Estimated by a model fitted to DFT

tetragonal Nb5Se4(110)/cubic HfRu(111) interface by ML-r2SCAN+rVV10 => work of separation 2.36 J/m²
B2 YAg(111)/fluorite thorium dioxide (111) interface by ML-r2SCAN+rVV10 (remark: this method failed a lab check: work of separation) => work of separation 1.19 J/m²
niobium(110)/Zr-ended aluminium diboride-structured zirconium diboride (0001) interface by ML-r2SCAN+rVV10 (remark: this method has passed no lab check, and failed one on pairs that react) => work of separation 4.31 J/m²
rutile iridium oxide (110)/rock-salt lithium fluoride (100) interface by ML-r2SCAN+rVV10 (remark: this method failed a lab check: work of separation) => work of separation 1.04 J/m²